This document contains no calculations or measurements, only machine-learned estimates of what each named method would give. Some random noise has been added.

For a nearest-neighbor C_{O}–Co_{i} pair in tetragonal strontium titanium oxide (I4/mcm), the pair binding energy (neutral pair from neutral constituents, energy released on pairing) at the ML-predicted HSE06 hybrid DFT level of theory is about 3.63 eV.
The predicted complex binding energy (neutral pair from neutral constituents, energy cost of separating the pair) for Al on Si's site next to interstitial O in beta-Si3N4 (P63/m), using ML-predicted HSE06 hybrid DFT, is 1.7 eV.
What does ML-predicted HSE06 hybrid DFT give for the pairing energy (positive = bound) for neutral defects of scandium substituting for germanium neighboring bismuth substituting for oxygen in α-quartz GeO₂? 2.7 eV.
The ML-predicted HSE06 hybrid DFT data give the binding energy (positive if they attract) (between neutral defects) for Cd on Zr's site next to interstitial Ag in ZrSiO4 (I41/amd) as about 5.40 eV.
Turning to the H–W complex (H_O–W_i) in alpha-aluminum(III) oxide (R-3c, rhombohedral), the ML-predicted HSE06 hybrid DFT pair binding energy for neutral defects (positive if bound) amounts to 4.4 eV.
Going by ML-predicted HSE06 hybrid DFT, the pair binding energy (neutral defects, positive means attraction) for Te on As's site next to interstitial Zn in CuAu-I ordered InGaAs2 (P-4m2, an ordered alloy) should be 0.4 eV.
Q: What is the ML-predicted HSE06 hybrid DFT binding energy (positive if they attract) (between neutral defects) for the Au interstitial next to the vanadium interstitial in cubic zinc(II) sulfide? A: 1.7 eV.
We report the ML-predicted HSE06 hybrid DFT complex binding energy (neutral defects, positive means attraction) for Na on Ti's site next to interstitial B in tetragonal SrTiO3 (I4/mcm) as 5.7 eV.
Property: binding energy (positive if they attract) (between neutral defects); system: Li_Ti–S_O in rutile (titanium dioxide); ML-predicted HSE06 hybrid DFT value: about 1.27 eV.
Modelling a Mg substitutional on In neighboring a Li substitutional on In in bixbyite In2O3 (Ia-3) with ML-predicted HSE06 hybrid DFT, one finds that the binding energy (positive if they attract) (between neutral defects) is about -0.1 eV.
The table lists the ML-predicted HSE06 hybrid DFT binding energy of the complex (neutral pair from neutral constituents, isolated defects minus complex) for As on O's site next to C on O's site in cubic Y2O3 (Ia-3) as 2.6 eV.
For the E_bind for neutral defects (positive if bound) of Sn on Ga's site next to interstitial Mn in InGaZnO4 (P2/m, an ordered alloy), ML-predicted HSE06 hybrid DFT yields -0.30 eV.
Within ML-predicted HSE06 hybrid DFT, the binding energy (positive if they attract) (between neutral defects) for the complex formed by a vanadium interstitial defect and Sb substituting for Al in zinc-blende aluminium arsenide comes to 1.1 eV.
For a system consisting of a complex of a substitutional Pt impurity at the Ga site and a substitutional Au impurity at the Ga site in beta-Ga2O3, the ML-predicted HSE06 hybrid DFT pair binding energy (energy released on pairing) for neutral pair from neutral constituents is about -0.01 eV.
Applied to zirconium substituting for Te and hydrogen on the Mo sublattice in adjacent positions in the 1L MoTe2 lattice, ML-predicted HSE06 hybrid DFT gives the complex binding energy (sum of the two neutral formation energies minus that of the neutral pair) as about 3.09 eV.
For a defect pair of a Co interstitial defect and an Al dopant on an In site in ZB InP, the ML-predicted HSE06 hybrid DFT Eb (neutral pair from neutral constituents, isolated defects minus complex) is 0.3 eV.
